Properties predicted by machine learning for possibly hypothetical materials (not simulated directly):

ML-r2SCAN shifted to the HSE06 gap run on monoclinic ordered HgSe0.25S0.75 (space group C2, #5) finished: birefringence at long wavelengths = 0.20
ML-HSE06+SOC run on Si0.875Ge0.03125Sn0.09375/Si0.5Ge0.40625Sn0.09375 heterojunction grown on Si0.59375Ge0.40625(001) finished: estimated second layer's gap = 0.7 eV
ML-HSE06 run on Ca6WO6(AlO3)2 (space group Cmcm) finished: estimated least direct gap with spin-orbit coupling = 4.2 eV
ML-r2SCAN run on triclinic BaRa3Ca4P4O2 (space group P1, #1) finished: r2SCAN gap without the coupling = 1.4 eV